Machine-learning estimates, not calculations

Task: estimate the ML-predicted r2SCAN+rVV10 result for a NaTl-type LiGa(111)/trigonal SrMg2Bi2(10-11) junction (remark: this method failed a lab check: work of separation).
Answer: work of separation per unit area 0.7 J m⁻²

Task: estimate the ML-predicted r2SCAN+rVV10 result for a MAX-phase V2GaC(0001)/hexagonal Nb5N6(0001) junction.
Answer: work of separation per unit area 2.2 J m⁻²

Q: What does ML-predicted r2SCAN+rVV10 give for a hexagonal SrPd5(10-10)/cubic RuS2(100) junction (remark: this method failed a lab check: work of separation)?
A: The work of separation per unit area is 2 J m⁻².

Task: estimate the ML-predicted r2SCAN+rVV10 result for a fcc Au(100)/monoclinic ZrS3(001) junction (remark: this method failed a lab check: work of separation).
Answer: work of separation per unit area 0.6 J m⁻²